Values estimated by a neural network (not first-principles results).

crystal, symmetry, functional, log moment slope with log volume
Ni13Mo4Ru13, Pbcm, ML-DFT (r2SCAN), 7.4
V5Mn, C2/m, ML-DFT (r2SCAN), 10.6
La2Ni4IrO11, I4/mcm, ML-r2SCAN+U, 0.8
PtV3O6, Cmcm, ML-r2SCAN+U, 0.4